Machine-learning estimates for possibly hypothetical materials (not simulated directly):

crystal & symmetry & system & functional & remark & transition level above valence band (+1/0) [eV] \\
\hline
rhombohedral AgGaO$_2$ & R-3m & Ge dopant on a Ga site (GeGa) & ML-DD-RSH-CAM & further charges may be stable & 2.7 \\